According to ML-r²SCAN, of the electrons alone, at long wavelengths, Sr3CdTa2O9 (space group P-3m1) has a n_max − n_min of 0.021.
At the ML-r²SCAN, of the electrons alone, at long wavelengths level, SrSb2O6 (space group P63/mcm) shows a n_max − n_min of 0.156.
According to ML-r²SCAN and r²SCAN+rVV10, CsMgP (space group P4/nmm) has a n_max − n_min of 0.205.
According to ML-r²SCAN and HSE06, Ba3GdRhO6 (space group R-3c) has a n_max − n_min of 0.157.
At the ML-r²SCAN, of the electrons alone, at long wavelengths level, Ba13Zr3Ge3O13 (space group I4/mmm) shows a n_max − n_min of 0.216.
At the ML-r²SCAN+U and HSE06 level, Ba3Ga3NbSn2O14 (space group P321) shows a n_max − n_min of 0.046.
According to ML-HSE06, InGa3W2N8 (space group P-1) has a n_max − n_min of 0.166.
According to ML-HSE06, of the electrons alone, at long wavelengths, CeAuO2 (space group C2) has a n_max − n_min of 0.248.
According to ML-HSE06, GeTeS (space group P21/c) has a n_max − n_min of 0.477.
At the ML-HSE06 level, MnBi2SnO6 (space group R3) shows a n_max − n_min of 0.075.
At the ML-HSE06 level, LiYP2O7 (space group P21) shows a n_max − n_min of 0.026.
At the ML-r²SCAN and HSE06 level, Ga3RhO6 (space group R-3) shows a n_max − n_min of 0.037.
At the ML-HSE06 level, Cd3S2F2 (space group I213) shows a n_max − n_min of 0.002.
At the ML-HSE06 level, Sc2WO6 (space group P312) shows a n_max − n_min of 0.065.
According to ML-HSE06, Mg2ZrTiGe2O10 (space group P-1) has a n_max − n_min of 0.132.
At the ML-HSE06 level, SrZnZr2O6 (space group R3) shows a n_max − n_min of 0.095.
At the ML-r²SCAN level, GdAu3O6 (space group P-3m1) shows a n_max − n_min of 0.478.
At the ML-HSE06 level, BaV4O10 (space group Pmn21) shows a n_max − n_min of 0.234.
At the ML-r²SCANh, of the electrons alone, at long wavelengths level, Ca2Si3O8 (space group C2/m) shows a n_max − n_min of 0.041.
According to ML-HSE06, Nd2MoO6 (space group R3) has a n_max − n_min of 0.037.
According to ML-r²SCAN+U and HSE06, CrGeSbO6 (space group P42nm) has a n_max − n_min of 0.132.
According to ML-HSE06, AgMgPS4 (space group Pc) has a n_max − n_min of 0.076.
According to ML-r²SCAN0, of the electrons alone, at long wavelengths, ZrAl2O5 (space group P21/c) has a n_max − n_min of 0.060.
According to ML-HSE06, KHRuOF4 (space group P21) has a n_max − n_min of 0.172.
At the ML-r²SCAN+U and HSE06 level, Co2MnO6 (space group P-1) shows a n_max − n_min of 1.291.
According to ML-r²SCAN and HSE06, Ba3LiVO6 (space group C2/c) has a n_max − n_min of 0.032.
At the ML-r²SCAN level, BaGa2O4 (space group Pnma) shows a n_max − n_min of 0.034.
At the ML-r²SCAN+U and HSE06 level, Ba2MnB6O12 (space group R-3) shows a n_max − n_min of 0.125.
At the ML-r²SCAN and r²SCAN+rVV10 level, BiAsTe3 (space group P21/m) shows a n_max − n_min of 1.364.
At the ML-r²SCAN and r²SCAN+rVV10 level, ScBSe3 (space group Pm) shows a n_max − n_min of 0.599.
According to ML-HSE06, C14H20O3S (space group C2) has a n_max − n_min of 0.117.
At the ML-HSE06, of the electrons alone, at long wavelengths level, BaTa2O6 (space group Pbam) shows a n_max − n_min of 0.184.